# Surrogate-model predictions for materials that may not exist (not simulated directly)

Calculations on Cs3 Cu1 I5 (I4/mcm) with ML-r²SCAN+U+rVV10 yield a hole effective mass m_h* of 2.21 m₀. Calculations on the indium arsenide (110)/platinum dioxide (010) heterojunction with ML-r²SCAN+rVV10 with HSE06 band edges yield a VBO (InAs − PtO2) of 0.68 eV. Calculations on N2 O3 Si3 (Cmcm) with ML-r2SCAN meta-GGA yield an electronic part of the relative permittivity (ε_el) of 3.06. Calculations on C on As's site in Sr2MgAs2 (Cmc21) with ML-HSE06 hybrid DFT (remark: further charges may be stable) yield a (0/−) acceptor level above the valence band of 0.75 eV. With ML-r2SCAN meta-GGA, we obtain for PbTeO4 (Pbcm) a static dielectric constant of 30.2. Calculations on melt-quenched amorphous Si17.3Sr13.8Al8.3O60.7 with an ML model of a learned potential yield a density of 3.26 g cm⁻³. With ML-r2SCAN meta-GGA, we obtain for the Co1 Fe6 Ga2 Th1(2 1 1) surface (Pm-3m) a specific surface energy of 1.73 J/m2. With ML-r2SCAN meta-GGA, we obtain for the Ge2 S4 Sc1(0 1 0) surface (Pmm2) a workfunction of 5.61 eV. With ML-r²SCAN and r²SCAN+rVV10, we obtain for As1 Br7 Cd2 K2 Te1 (C2) an electronic part of the relative permittivity (ε_el) of 4.24. With ML-r²SCAN+rVV10, we obtain for C1 Ca1 Os1 (P4/nmm) a plasma frequency of 2.79 eV. With ML-r2SCAN meta-GGA, we obtain for the K1 Rh1 Te2(10-11) surface (R-3m) a specific surface energy of 0.44 J/m2. Calculations on a gold(111)/CuPN2(101) stack with ML-r²SCAN+rVV10 with HSE06 band edges (remark: this method failed a lab check) yield a Schottky barrier to the conduction band of 2.17 eV.